Within an ML model of a dielectric-dependent hybrid+SOC, PbSnO3/BaTiO3 on BaSnO3(001) (remark: this method failed a lab check) is found to have a hole barrier from the first layer into the second of 0.16 eV.